1. Ac3TaO7 (actinium tantalum oxide) (Cmcm), (101) surface: ML-r²SCAN occupied surface-state energy relative to the VBM 0.20 eV
2. La5Al3O (lanthanum aluminum oxide) (I4/mcm), (101) surface: ML-r²SCAN directionally averaged tensile surface stress 0.6 N/m